Provenance: each value below was estimated by a machine-learned model emulating the named method, and none was calculated or measured. Some random noise has been added.

Density functional theory with ML-estimated HSE puts the complex binding energy for neutral pair from neutral constituents (> 0 is attractive) for vanadium in an interstitial position paired with Sn substituting for In in zinc-blende indium monophosphide (F-43m, #216) at 0.5 eV.
The ML-estimated HSE functional places the binding energy (positive if they attract) (between neutral defects) for Al on In's site next to interstitial Co in InGaZnO4 (P2/m, an ordered alloy) at about 0.6 eV.
The pair binding energy (positive means attraction) for neutral pair from neutral constituents for the (Cl_i + Al_Ga) complex in zinc-blende GaSb (F-43m, No. 216), according to ML-estimated HSE, is 0.81 eV.
Within ML-estimated HSE, the binding energy of the complex (> 0 is attractive) for neutral defects for the Mn-S pair (Mn_Si–S_i) in sinoite (disilicon dinitride oxide) comes to 2.8 eV.
ML-estimated HSE | bismuth substituting for oxygen adjacent to sulfur in an interstitial position in C-type Sc₂O₃ | association energy (neutral defects, energy released on pairing) | about 2.8 eV
Evaluating the E_bind for neutral defects (isolated defects minus complex) for H on O's site next to interstitial Pt in HfZrO4 (Pc, an ordered alloy) with ML-estimated HSE gives 4.7 eV.
The ML-estimated HSE data give the binding energy for neutral defects (energy cost of separating the pair) for the Al–Ti complex (AlGa–TiGa) in gallium nitride as about 0.9 eV.
According to ML-estimated HSE, the binding energy (cost of moving the two defects far apart, all species neutral) for Ge on the Te sublattice as a nearest neighbour of an adsorbed vanadium atom in ML MoTe<sub>2</sub> equals about 1.19 eV.
Checked the ML-estimated HSE binding energy (positive if they attract) (between neutral defects) for a defect pair of a sulfur interstitial defect and a niobium interstitial defect in α-SnO (P4/nmm) and got 0.62 eV.
Turning to Na on C's site next to Zr on C's site in C (Fd-3m), the ML-estimated HSE binding energy (positive if they attract) (between neutral defects) amounts to 4.7 eV.
We report the ML-estimated HSE pairing energy for neutral pair from neutral constituents (energy released on pairing) for the V(O)–Sr(In) pair in bixbyite indium(III) oxide as about 3.1 eV.
Result for a carbon–carbon defect pair (C(Be)–C(O)) in bromellite (beryllia), ML-estimated HSE level, E_b (positive means attraction) for neutral defects: 6.84 eV.
For Au(i)–Sb(O) in hexagonal lanthanum(III) oxide (P-3m1), the association energy (positive = bound) for neutral pair from neutral constituents at the ML-estimated HSE level of theory is 1.24 eV.
